Surrogate-model predictions

ML-predicted HSE06 gives the complex formed by O-site P and an interstitial N atom in magnesia (space group Fm3̄m) (remark: shallow levels aren't counted) a transition level above valence band (0/-1) of 4.02 eV.
ML-predicted r2SCAN gives migration of the Au interstitial in calcium fluoride (space group Fm3̄m) (fluorite-type, charge state +1) a migration barrier of 1.02 eV.
surrogate HSE06 gives the complex formed by S-site C and S-site C in 2H-tungsten disulphide (space group P6₃/mmc) (remark: shallow levels aren't counted) a transition level above valence band (0/-1) of 0.98 eV.
ML-estimated HSE06 gives the complex formed by N-site Br and an interstitial Li atom in alpha-gallium(III) nitride (remark: shallow levels aren't counted) a transition level above valence band (+3/+1) of 2.42 eV.
estimated HSE06 predicts that the complex formed by O-site F and Ti-site Mg in rutile (titania) (remark: shallow levels aren't counted) has a transition level above valence band (+1/-1) of 0.46 eV.
ML-estimated HSE06 gives migration of the B interstitial in indium(III) oxide (space group Ia3̄) (bixbyite, charge state +1) a migration barrier of 1.64 eV.
ML-estimated HSE06 gives the complex formed by O-site C and an interstitial F atom in argutite (germania) a binding energy (positive if they attract) (C_O(+1) + F_i(-1) → C_O–F_i(0)) of 1.93 eV.
ML-estimated HSE06 predicts that the complex formed by a Si-on-C antisite defect and a missing C atom in 4H-silicon carbide has a binding energy (positive if they attract) (Si_C(0) + v_C(+2) → Si_C–v_C(+2)) of 0.81 eV.
ML-HSE06 gives the complex formed by Be-site Cd and an interstitial H atom in wurtzite beryllia (space group P6₃mc) a binding energy (positive if they attract) (Fermi level at the valence band's top) of -0.69 eV.
ML-predicted HSE06 predicts that the complex formed by Sn-site Ti and an interstitial Cr atom in alpha-stannous oxide (remark: shallow levels aren't counted) has a transition level above valence band (+2/+1) of 0.5 eV.
ML-estimated HSE06 gives migration of the Si interstitial in cadmium telluride (space group F4̄3m) (zinc-blende, charge state -2) a migration barrier of 0.9 eV.
ML-predicted HSE06 predicts that C on O's site next to interstitial K in alpha-Al2O3 (space group R-3c) (remark: shallow levels aren't counted) has a transition level above valence band (+4/+3) of 1.79 eV.
ML-estimated HSE06 gives the complex formed by Al-site Ba and an interstitial H atom in wurtzite aluminum nitride (space group P6₃mc) a binding energy (positive if they attract) (between neutral defects) of 4.41 eV.
surrogate HSE06 predicts that the complex formed by O-site N and Hf-site Sn in o-hafnia (space group Pca2₁) (remark: shallow levels aren't counted) has a transition level above valence band (-1/-3) of 5.02 eV.
ML-HSE06 gives the complex formed by Si-site C and Si-site Ca in quartz (silicon dioxide) (space group P3₂21) a binding energy (positive if they attract) (C_Si(+1) + Ca_Si(+1) → C_Si–Ca_Si(+2)) of 1.44 eV.
estimated HSE06 gives diffusion of the C_O-v_O complex in lanthana (space group P3̄m1) (hexagonal, charge state +2) a migration barrier of 1.05 eV.
ML-predicted HSE06 gives the complex formed by a Si self-interstitial and a Si self-interstitial in c-silicon a binding energy (positive if they attract) (between neutral defects) of 3.64 eV.
estimated HSE06 predicts that the complex formed by O-site C and O-site N in β-gallium(III) oxide (space group C2/m) has a binding energy (positive if they attract) (C_O(+3) + N_O(0) → C_O–N_O(+3)) of 3.25 eV.
ML-HSE06 gives Cu on Zn's site next to Sc on Zn's site in wurtzite ZnO (space group P63mc) (remark: shallow levels aren't counted) a transition level below conduction band (+1/0) of 0.3 eV.
ML-estimated HSE06 predicts that migration of the Si interstitial in zinc sulphide (space group F4̄3m) (zinc-blende, charge state -2) has a migration barrier of 0.97 eV.
ML-HSE06 gives the complex formed by Hf-site Sr and Hf-site W in HZO (space group Pc) (ordered alloy phase) a binding energy (positive if they attract) (between neutral defects) of 5.05 eV.
estimated HSE06 predicts that the complex formed by As-site S and In-site Zr in CuAu-I ordered GaInAs₂ (ordered alloy phase) has a binding energy (positive if they attract) (Fermi level at the valence band's top) of -0.39 eV.
ML-HSE06 gives the complex formed by Ga-site Mg and In-site P in IGZO (space group P2/m) (ordered alloy phase) a binding energy (positive if they attract) (Mg_Ga(-1) + P_In(+2) → Mg_Ga–P_In(+1)) of 0.82 eV.
estimated r2SCAN predicts that diffusion of the Lu_Ir-v_Ir complex in iridium (space group Fm3̄m) (fcc) has a migration barrier of 2.74 eV.